Machine-learning estimates (not first-principles results).

Within ML-r²SCAN, the (01-18) C2 Th1 Ti1 surface (R-3m) is found to have a work function of 2.92 eV.